Rough figures, taken from calculations and perturbed at random.

Note on a pair made of a P-on-Si substitution and a Si-site vacancy (P_Si–V_Si) in zinc-blende Si0.5Ge0.5 (F-43m, No. 216, ordered alloy) (remark: P_Si–v_Si(-2) can rearrange into a lower defect; P_Si–v_Si(-3) can rearrange into a lower defect; P_Si–v_Si can rearrange into a lower defect): (2-/3-) charge transition level below the CBM with approximate HSE06 is 0.37 eV.
Property: (-/2-) charge transition level below the CBM; system: a pair made of B on a lattice site and B on a lattice site (B_C–B_C) in cubic diamond (C); approximate HSE06 value: about 3.0 eV.
Q: What is the approximate HSE06 (-/2-) charge transition level below the CBM for Si on Sc's site next to Zr on Sc's site in cubic Sc2O3 (Ia-3)? A: 0.6 eV.
Within the approximate HSE06 approximation, the (2+/+) charge transition level below the CBM for C on Al's site next to La on Al's site in α-Al2O3 (R-3c) takes the value about 7.3 eV.
For a pair made of a Be-on-Ga substitution and a Ga-site vacancy (Be_Ga–V_Ga) in wurtzite GaN (remark: Be_Ga–v_Ga(+2) can rearrange into a lower defect; the host may rearrange around Be_Ga–v_Ga(+2); Be_Ga–v_Ga(+1) can rearrange into a lower defect; the host may rearrange around Be_Ga–v_Ga(+1); Be_Ga–v_Ga can rearrange into a lower defect), we find the approximate HSE06 (2+/+) charge transition level below the CBM to be about 3.04 eV.
Question: For a pair made of a P-on-Si substitution and a H interstitial defect (P_Si–H_i) in zircon (ZrSiO4), what is the (0/2-) charge transition level below the CBM in approximate HSE06? Answer: 0.28 eV.
What does approximate HSE06 give for the (0/-) charge transition level below the CBM of B on Ga's site next to Fe on Ga's site in wurtzite GaN (P63mc)? 1.02 eV.
For a pair made of a P-on-Si substitution and a S-on-C substitution (P_Si–S_C) in 4H-SiC (P6_3mc, No. 186), approximate HSE06 gives the (2+/+) charge transition level below the CBM as 1.92 eV.
The approximate HSE06 number for the (-/3-) charge transition level below the CBM of Ta on Hf's site next to a vacancy of Zr in HfZrO4 (Pc, an ordered alloy) (remark: Ta_Hf–v_Zr can rearrange into a lower defect) is about 3.5 eV.
